GaNbPdRh (P4mm, no. 99)
functional: ML-DFT-r2SCAN
root-mean-square Fermi velocity: 5.64 ×10⁵ m/s